Estimates, from a fitted model

Table. ML-estimated band gap [eV].
Rb4TeP4Se12 = 2.0
Ga4LaLiSe8 = 2.5
Ca2CoGe2O7 = 3.4
Zn0.1Cd0.9TeO3 [#62] = 3.7
YbBi3O6 = 2.8
Cs3.85Rb0.15CuSb2Cl12 = 1.2
Pb0.3Pd0.7Se = 0.45
LaGd2FeO6 = 2.6
Sr4Nb1.2P0.8O9 [P63/m] = 4.1
Ba2MnAg1.86Se1.5S0.5O2 = 1.3
CsYb0.95Nd0.05S2 = 2.8
Cu0.31Al1.69Se1.9 = 2.1
MnBiSeS2 = 0.8
Ga4Cu3O9 = 2.7
GeFe9.6Mn2.4O20 = 1.9
K3.7Rb0.3ZnP2 = 1.6
Sm2MnZnO6 = 2.2
Zn0.8Mn0.2Te = 2.3
Mg0.4Zn0.6WO4 = 4.0
Ge0.9Si0.1O2 = 5.1
GePPt = 0.78
MgSnP2 = 1.9
K3NaGe3Se8 = 2.3
Cu2.1Mn0.0612Zn0.9588Ge0.77Si0.2Se4 = 1.5